ML-r2SCAN predicts that an YIr2/3C-SiC(001) Schottky junction has an interface energy of 1.48 J/m². ML-HSE06 with spin–orbit coupling gives the junction between MgZnO (Mg content 18.75%) and MgZnO (Mg content 37.5%) on a (10−10) GaN substrate (remark: this method failed a lab check) an electron barrier from the first layer into the second of 0.24 eV. ML-HSE06 with spin–orbit coupling predicts that the junction between InGaAs (In content 12.5%) and CdSe on a (001) InP substrate (remark: this method failed a lab check) has an electron barrier from the first layer into the second of -0.16 eV. ML-RPBE predicts that the (101) Zn4AuNb surface [#119] has an adsorption energy of N by RPBE of -0.46 eV. ML-r2SCAN with HSE06 band edges gives a vacant mercury site in HgMg2Se3 [#43] (at the chemical potential limit most favorable to the defect) (remark: further charges may be stable) a formation energy with Fermi level in mid gap of 1.89 eV. ML-r2SCAN+U predicts that Ni3PuBa7Te3O22 [#1] (at T = 300 K) has an isotopically pure lattice thermal conductivity of 1.78 W/(m K). ML-r2SCAN gives the (102) Ni3Al24Ta4 surface [#121] a work function of 4.32 eV. ML-HSE06 predicts that In2MgSiAs4 [#121] has an estimated band gap of 1.42 eV. ML-r2SCAN gives Ir11GaMnTi6Sc3Ba [#99] an estimated band gap of 0.00 eV. ML-r2SCAN+rVV10 predicts that F-43m ZrCoBi(110) on F-43m GaAs(111)B (remark: this method failed a lab check) has a work of separation of 1.97 J/m². ML-r2SCAN, quasi-harmonic to first order gives Rh2BaGe4S6 [#61] a mean linear thermal expansion at 300 K by r2SCAN of 9.4 10⁻⁶/K. ML-r2SCAN+rVV10 with HSE06 band edges gives a BeO(10-10)/monoclinic BiVO4(110) heterostructure a valence offset (film less substrate) of -1.04 eV. ML-r2SCAN predicts that the (010) surface of Hf4PdN2 [Cmcm] has a work function of 4.01 eV. ML-r2SCAN predicts that ScNiAl [Cmcm] has a bulk modulus of 117 GPa. ML-r2SCAN predicts that TbO [#11] has an energy of formation of -3.22 eV per atom. ML-r2SCAN predicts that TiC2N6H12F6 [#12] has a mean electron mass of 18.0 electron masses. ML-r2SCAN+rVV10 predicts that the CuAl(001)/CuAlSe2(001) interface (remark: this method failed a lab check) has a work of separation of 1.42 J/m². ML-r2SCAN+rVV10 gives the (10-10) BeCuP2S6 surface [#163] an ionization potential of 5.74 eV. ML-r2SCAN gives a neutral vacant tin site in Zr3SnO8 [#1] (μ_Sn at the Sn-rich limit) a defect formation energy of 10.37 eV. ML-r2SCAN+rVV10 predicts that Na2SiN2 [C2/m] has a shear modulus of 45.2 GPa. ML-r2SCAN predicts that amorphous SiO2/HfO2 with an oxide layer of 75% P and 25% Sr (remark: a learned potential made the glass; this method failed a lab check; the HfO2 is largely crystalline) has a threshold shift of -0.615 V. ML-r2SCAN gives ordered ZnSnSb0.5P1.5 [#5] a static permittivity of 14.6. ML-r2SCAN+rVV10 with HSE06 band edges predicts that the Hf(0001)–monolayer ZrS2 interface (remark: this method failed a lab check) has an electron barrier of 0.61 eV. ML-r2SCAN predicts that the (0001) Ir2RuC2 surface [#194] has a work function of 5.21 eV. ML-r2SCAN predicts that the (0001) surface of Ca3Sc2Te6 [R-3m] has an ionization potential of 5.90 eV. ML-r2SCAN+rVV10 with HSE06 band edges predicts that aluminum incorporated on the magnesium sublattice in MgSe [#186] (at the chemical potential limit most favorable to the defect) (remark: further charges may be stable) has a formation energy with Fermi level in mid gap of -0.41 eV. ML-HSEsol gives CF4 [C2/c] an energy of formation of -1.96 eV per atom. ML-r2SCAN+U predicts that Mn2CoO5 [#2] has an estimated band gap of 0.89 eV. ML-r2SCAN gives Al8MoW2 [#12] an energy of formation of -0.24 eV per atom. ML-r2SCAN+rVV10 gives amorphous Sb22As13Se65 (remark: a learned potential made the glass) a formation energy of -0.09 eV/atom. ML-r2SCAN+rVV10 with HSE06 band edges gives a RbYS2(0001)/MgO(100) heterostructure a valence offset (film less substrate) of 3.97 eV. ML-r2SCAN with HSE06 band edges predicts that a Hf5Ga3/β-Ga2O3(100) Schottky junction (remark: this method failed a lab check) has an electron barrier of 0.05 eV.